Rough figures, taken from calculations and perturbed at random

monoclinic ZrO2 [P21/c, no. 14], Ge_Zr; approximate HSE06; E(+/0) - E_VBM: 0.53 eV
aluminum nitride AlN, Y_Al-V_N; approximate HSE06; binding energy E_b (Y_Al (q = 0) + V_N (q = -2) -> (Y_Al–V_N) (q = -2), positive if bound): 2.34 eV
β-Ga2O3, migration of the Sb interstitial, q=+3; approximate r²SCAN; energy barrier for migration along [0 1 0]: 0.89 eV
polar orthorhombic HfO2, vacancy-mediated Ta diffusion on the Hf sublattice, q=-3; approximate r²SCAN; energy barrier for migration along [0 0 1]: 2.64 eV